Estimates for ideal, clean interfaces

Pt (111)/Ta-terminated Ta₂AlC (0001) by ML-estimated r2SCAN+rVV10 (remark: this method has passed no lab check, and failed one on pairs that react) → work of separation 6.01 J/m^2
PtCoO₂ (0001) [R-3m] grown on BaCu₂O₂ (101) [I4₁/amd] by ML-estimated r2SCAN+rVV10 (remark: this method failed a lab check: work of separation) → work of separation 1.83 J/m^2